Estimated by a model fitted to DFT

When a pair made of a K interstitial defect and a Zn dopant on a Ga site in monoclinic Ga₂O₃ is calculated with estimated DFT-HSE06, the E_b ((Zn_Ga-Kᵢ)⁰ formed from Zn_Ga⁻¹ + Kᵢ⁺¹, positive means attraction) is 0.73 eV.